Neural-network predictions for possibly hypothetical materials (not simulated directly).

According to ML-DFT-r2SCAN, Sn₄Cu₃IrY₂ in P4̄m2, No. 115 has an unscreened plasma frequency of 4.39 eV. At the ML-r2SCAN+rVV10 level, MnAg₆GeS₈ in F4̄3m, No. 216 shows an unscreened plasma frequency of 1.71 eV. According to ML-DFT-r2SCAN, ZnMgSiGe in P4mm, No. 99 has an unscreened plasma frequency of 7.19 eV. At the ML-DFT-r2SCAN level, AlNiY₂ in P4/mmm, No. 123 shows an unscreened plasma frequency of 4.15 eV. At the ML-DFT-r2SCAN level, Sn₂In₄Mg₃ in C2/c, No. 15 shows an unscreened plasma frequency of 5.84 eV. At the ML-DFT-r2SCAN level, Mn₂₃Tm₃La₃ in Pmn2₁, No. 31 shows an unscreened plasma frequency of 1.06 eV. According to ML-DFT-r2SCAN, Ca2Zn5Sn2 in P4/mmm has an unscreened plasma frequency of 5.12 eV. According to ML-DFT-r2SCAN, Zr₂Ca₅Sb in I4/mcm, No. 140 has an unscreened plasma frequency of 1.61 eV. According to ML-DFT-r2SCAN, MgIn16GaCu7Ni7 in Pm has an unscreened plasma frequency of 5.24 eV. According to ML-DFT-r2SCAN, Au₂CuMg in Pmmn, No. 59 has an unscreened plasma frequency of 7.59 eV. At the ML-DFT-r2SCAN level, Ga₃In in Pm3̄m, No. 221 shows an unscreened plasma frequency of 9.91 eV. According to ML-DFT-r2SCAN, Zr₂P₃O₁₂ in Pbcn, No. 60 has an unscreened plasma frequency of 0.59 eV. At the ML-DFT-r2SCAN level, NiFe₅ in Cmmm, No. 65 shows an unscreened plasma frequency of 6.29 eV. According to ML-DFT-r2SCAN, Pr2MgB6 in Pbam has an unscreened plasma frequency of 2.78 eV. According to ML-DFT-r2SCAN, Ti₂ScHfY₂Ge₁₂ in Amm2, No. 38 has an unscreened plasma frequency of 3.56 eV. According to ML-DFT-r2SCAN, HfMo3Mn8 in P3m1 has an unscreened plasma frequency of 1.31 eV. According to ML-DFT-r2SCAN, Sr2Ga3Al in Fmmm has an unscreened plasma frequency of 3.39 eV. According to ML-DFT-r2SCAN, Pd₅VTe in P4/mmm, No. 123 has an unscreened plasma frequency of 2.72 eV. According to ML-DFT-r2SCAN, RuRh6Ni in P4/mmm has an unscreened plasma frequency of 5.72 eV. According to ML-DFT-r2SCAN, Ir₂Ni₂Zn₅Y₅ in P3̄1m, No. 162 has an unscreened plasma frequency of 3.26 eV. According to ML-DFT-r2SCAN, Ni₂Te₃ in R3̄, No. 148 has an unscreened plasma frequency of 3.28 eV. According to ML-DFT-r2SCAN, Zn₅Sc₄Y in P4/mmm, No. 123 has an unscreened plasma frequency of 3.77 eV. According to ML-DFT-r2SCAN, MnNb₃Se₃ in P6₃/m, No. 176 has an unscreened plasma frequency of 1.64 eV. At the ML-DFT-r2SCAN level, Sn₄Mg₂La₃ in Amm2, No. 38 shows an unscreened plasma frequency of 2.08 eV. At the ML-DFT-r2SCAN level, Pb₂SnNi₂In₁₆Mg in P1, No. 1 shows an unscreened plasma frequency of 4.41 eV. At the ML-DFT-r2SCAN level, AgCuMg₄La₂ in Amm2, No. 38 shows an unscreened plasma frequency of 2.88 eV. According to ML-DFT-r2SCAN, Y2HfNi4Zn3 in P-4m2 has an unscreened plasma frequency of 3.63 eV. At the ML-DFT-r2SCAN level, NiCoBa in Imma, No. 74 shows an unscreened plasma frequency of 2.58 eV. According to ML-DFT-r2SCAN, CuCo₂Y₄ in P4̄2₁c, No. 114 has an unscreened plasma frequency of 1.60 eV. According to ML-DFT-r2SCAN, Cu₄PtHf in F4̄3m, No. 216 has an unscreened plasma frequency of 2.97 eV. At the ML-DFT-r2SCAN level, AuTi₂C MAX phase shows a Drude plasma frequency calculated with r2SCAN of 3.59 eV. At the ML-DFT-r2SCAN level, SnIn₃Cu₈ in Fmmm, No. 69 shows an unscreened plasma frequency of 6.35 eV.